According to ML-HSE06 on a learned potential's paths, Li vacancy diffusion in Li14Pd2O9 (P-3, No. 147) (ion charge: 1, path: the easiest) has a migration barrier Em of 0.5 eV.

At the ML-r2SCAN level, SrMg4Sc6Ga (P-62m) shows an electron-phonon resistivity at 300 K of 88 μΩ cm.

At the ML-r2SCAN level, Mg3Al2Ti6O18 (Cccm, No. 66) shows a low-frequency dielectric constant of 20.

At the ML-r²SCAN+rVV10 level, R3m NiS(11-20) on Pm-3m TlCl(100), fit 2 (remark: this method failed a lab check) shows an ideal work of separation of 0.3 J m-2.